Estimates for ideal, clean interfaces

Crystal & Functional & Remark & Separation work [J m-2] \\
\hline
HfSe2(0001) on a Ba5Nb4O15(0001) substrate & estimated r²SCAN+rVV10 & - & 0.36 \\
Pca21 HfO2(210) on C2/c Ta2O5(100) & estimated r²SCAN+rVV10 & - & 2.09 \\
BiFeO3(11-20) on a cubic La2O3(110) substrate & estimated r²SCAN+rVV10 & - & 1.65 \\
TaB(001) on a BaHfN2(001) substrate & estimated r²SCAN+rVV10 & this method failed a lab check: work of separation & 2.01 \\